Estimates, from a fitted model

For each compound: ML-estimated formation enthalpy [eV per atom]; ML-estimated nanoindentation hardness [GPa]
Si2Au: -0.03 6.9
Cs7Ho4CdBr21: -2.12 0.67
Cs4Fe3H10: -0.18 1.97
Na5HN2: -0.18 2.13
As3RhF12: -2.01 1.80
CuVPd2Au4F23: -1.53 2.22
HoDy3SbP3: -1.59 5.3
Ga3Re: -0.17 6.0